## Sr12Li4Nb6O45 (space group P21)
ML-DFT (r2SCAN) results
electronic contribution to the dielectric constant: 3.3

## Br9MgNa3Ti (space group P6322)
ML-DFT (r2SCAN) results
electronic contribution to the dielectric constant: 3.5

## Cl6Na3Sc (space group R-3)
ML-DFT (r2SCAN) results
ε_∞ (r2SCAN): 2.6

## Ga3N11Sb2Sc6 (space group I-42m)
ML-hybrid DFT (HSE06) results
electronic contribution to the dielectric constant: 7.5